Estimates, from a fitted model

ML-estimated elastic constant C44 of Nb0.13Mo0.87 at 300 K: 124 GPa
ML-estimated elastic constant C44 of Cu1.83Ni0.17O at 300 K: 36.5 GPa